The following values are all machine-learning estimates of the named functional's results, rather than calculations or measurements. Some random noise has been added.

Evaluating the dopant segregation energy (best interface site relative to the semiconductor interior, negative if the interface is preferred) for an interface between ytterbium and SiGe(001) containing an interstitial Sc atom (remark: an idealized interface) with ML-predicted r²SCAN gives -1.52 eV.
Here the work of separation after relaxation for nickel monoaluminide (110) on Si-terminated cobalt monosilicide (111) (FeSi type) with H at a coverage of 0.82 ML between them (remark: this method has passed no lab check, and failed one on pairs that react) is given by ML-predicted r2SCAN+rVV10 as about 1.65 J/m2.
If ML-predicted HSE06 is used for a complex of Si-site Cr and the Zn interstitial (Cr(Si)–Zn(i)) in zinc blende Si0.5Ge0.5 (ordered alloy structure), the resulting binding energy of the complex (positive if bound) for neutral pair from neutral constituents is 2.5 eV.
According to ML-predicted r²SCAN, the minimum segregation energy (interface minus semiconductor interior, at the most favourable site) for one Cl atom in an interstitial position at the pentavanadium trisilicide/SiGe(110) interface (remark: an idealized interface) equals about -3.0 eV.
Our ML-predicted r²SCAN estimate of the dopant segregation energy (positive if the dopant prefers the semiconductor interior to every interface site) for a single Bi atom replacing Ge at the plane of contact between Ti3Au and germanium(110) (remark: an idealized interface) is -1.3 eV.
For a system consisting of a vacant site bordered by two N and two Se in substitutional positions in diamond cubic Si (Fd-3m) (remark: all defects neutral), the ML-predicted HSE06 cumulative binding energy is 10.8 eV.
The ML-predicted r²SCAN data give the work of separation (relaxed, with the impurity staying on whichever surface gives the lower energy) for titanium nitride (001) on zirconia(210) (polar orthorhombic hafnia structure) with Cr at an areal density of 7.8 nm^-2 trapped beneath the film (remark: not checked against measurements) as 1.83 J/m2.
Next is a nearest-neighbor Mn_i–Na_i pair in antiferrodistortive strontium titanate, where ML-predicted HSE06 puts the pairing energy (positive if bound) for neutral pair from neutral constituents at 1.1 eV.
In this work, the segregation energy (dopant energy at the best interface site minus that inside the semiconductor) for nickel disilicide on SiGe(110) with the Zr_i defect at the interface (remark: an idealized interface) at the ML-predicted r²SCAN level is -2.6 eV.
Here the binding energy (positive if they attract) (between neutral defects) for the Br–Y complex (Br(O)–Y(Si)) in tetragonal ZrSiO4 (No. 141) is given by ML-predicted HSE06 as 7.4 eV.
If you need the interstitial binding energy (relative to the existing neutral cluster and a distant neutral interstitial, positive if bound) for diamond-cubic germanium (Fd-3m) containing Na at an interstitial site attached to a vacancy decorated with one Ga on adjacent substitutional sites, ML-predicted HSE06 gives about 2.0 eV.
ML-predicted HSE06 pairing energy for neutral pair from neutral constituents (positive = bound) for Ba on Al's site next to Ni on Al's site in theta-Al2O3 (C2/m): 0.5 eV.
The ML-predicted HSE06 value of the pairing energy (neutral defects, > 0 is attractive) for Ag on Y's site next to Sr on Y's site in cubic Y2O3 (Ia-3) is about -0.2 eV.
